formula, space group, system, method, remark, result
LaTe10Ga2, Pmmn, -, ML-r²SCAN, -, E_form -0.48 eV/atom
As1 O4 Sc1, "C2/m, No. 12", "neutral missing O atom, O-rich", ML-r²SCAN, -, formation energy E_f 2.34 eV
Hf1 N2 Nb1, "Pbcm, No. 57", -, ML-r²SCAN, -, predicted band gap 0.00 eV
Fr2 Ga2 O7 Sb2, "P-3m1, No. 164", "(0001)-oriented surface, from the bulk band edges", ML-r²SCAN, -, ionisation energy 4.59 eV
Ag3PtSbTe4, I4/mmm, -, ML-r2SCAN+rVV10, -, predicted band gap 0.00 eV
a-Ga0.43Si0.16Sb0.1Se0.31, -, -, ML-r2SCAN+D3, a learned potential made the glass, predicted band gap (tail states excluded) 1.56 eV
Ba3Sr3Sb2N2, P63/mmc, K on Ba's site, ML-HSE, further charges may be stable, (0/−) thermodynamic transition level above the valence band edge 0.00 eV
Al1 Ga2 O6 Sc1, "C2/c, No. 15", -, ML-r²SCAN, -, predicted band gap 3.97 eV